According to an ML model of the study of a defect (r2SCAN+rVV10, against HSE06's band edges, with one trapped carrier's self-interaction removed), an interstitial B atom in WSn3O6 [#15] (remark: further charges may be stable) has a defect's formation energy in mid-gap, under the growth that favours it of 1.85 eV.
At the ML model of the study of a defect (r2SCAN+rVV10, against HSE06's band edges) level, interstitial Ni in TbSb3Te6 [P21/m] (remark: further charges may be stable) shows a defect's formation energy in mid-gap, under the growth that favours it of 1.04 eV.
According to ML-r2SCAN with HSE06 band edges, S on the O site in Ga4SiO8 [#12] (at the allowed chemical potentials that minimize its formation energy) (remark: further charges may be stable) has a formation energy with Fermi level in mid gap of 1.28 eV.
At the ML-r2SCAN+rVV10 with HSE06 band edges level, a native Te interstitial in VZn3Te4 [#215] (at the allowed chemical potentials that minimize its formation energy) (remark: further charges may be stable) shows a formation energy with Fermi level in mid gap of 2.24 eV.